# Learned estimates of DFT results for materials that may not exist (not calculations)

| Crystal | Space group | Theory | Result |
|---|---|---|---|
| Ta3Sn4Bi12Ru9Pt4 | C2/m | ML-r2SCAN | rms Fermi velocity 3.30 ×10⁵ m/s |
| BaAu6Cu2 | P4/mmm | ML-r2SCAN | mean sound speed 1.38 km/s |
| MnH10C8O12 | P-1 | ML-r2SCAN+U | electron density of states mass 3.9 m_e |
| Hf3ZrAl2 | Fmm2 | ML-r2SCAN | absorption of a small sphere in water (400 to 700 nm) 15.3 μm²/μm³ |
| Mn2SnTe3 | P-3m1 | ML-r2SCAN+rVV10 | formation energy with spin-orbit coupling -0.34 eV/atom |
| Cu2Pd3Sb | P63/m | ML-r2SCAN | size of the spin polarisation at Fermi level 3.4 % |
| Al2Si | P4/mmm | ML-r2SCAN | vibrational free energy (100 K) 42.1 meV/atom |
| CaInIS | R3m | ML-r2SCAN+rVV10 | elastic constant (C33) 34 GPa |